Calculated results with some random noise added

approximate HSE06 predicts that an empty Zn lattice site next to one Mg atom in place of a host Zn atom in wurtzite ZnO (P63mc) has a binding energy, neutral complex from neutral partners of -0.18 eV.

approximate HSE06 predicts that the nearest-neighbour configuration of Mg at a site normally held by Zr and substitutional Sr on the Zr site in baddeleyite (ZrO2) (remark: the host may rearrange around Mg_Zr–Sr_Zr(-2)) has a transition level above valence band (-2/-4) of 2.54 eV.

approximate r2SCAN predicts that diffusing C interstitials in the -2 charge state in SnO (tetragonal) (remark: In r2SCAN a form with the displaced host atom further from the guest, or the host further rearranged, lies up to 0.8 eV below the lowest compact form) has a migration barrier (within the (0 0 1) plane) of 1.3 eV.

approximate HSE06 gives a complex of Ta in place of one Hf atom and an extra, interstitial O atom in HfZrO4 (Pc) (an ordered alloy) (remark: the host may rearrange around Ta_Hf–O_i(+3)) a (+3/+1) level measured from the valence band maximum of 0.85 eV.

approximate r2SCAN gives S atom at an interstitial site, q = 0 in BN (P63/mmc) (hexagonal) a migration energy (within the (0 0 1) plane) of 0.07 eV.

approximate HSE06 gives B on Si's site next to B on Si's site in sinoite (Si2N2O) a binding energy (positive if they attract) (B_Si(-1) + B_Si(0) → B_Si–B_Si(-1)) of 0.62 eV.

approximate HSE06 predicts that B on the In site paired with a In vacancy in charge state -3 in InP (zinc-blende) has a migration barrier (in all three dimensions) of 3.17 eV.

approximate HSE06 predicts that a H_i interstitial beside aluminum in place of one carbon atom in diamond has a pair binding energy (Al_C(-1) + H_i(-1) → Al_C–H_i(-2)) of -1.1 eV.

approximate HSE06 predicts that the Zn vacancy immediately neighbouring the H interstitial in zinc-blende ZnS (remark: the host may rearrange around v_Zn–H_i(+1)) has a transition level above valence band (+1/-1) of 0.29 eV.

approximate HSE06 gives Mg on In's site next to N on O's site in bixbyite In2O3 a location of ε(+2/+1) above the valence band edge of 1.81 eV.

approximate HSE06 gives a complex of a H atom at an interstitial site and a H interstitial in 2H-AlN a binding energy (positive if they attract) (between neutral defects) of 3.41 eV.

approximate HSE06 predicts that a single Au atom replacing Si adjacent to substitutional P on the Si site in diamond cubic Si (Fd-3m) has a 0/-1 ionization level above the VBM of 0.73 eV.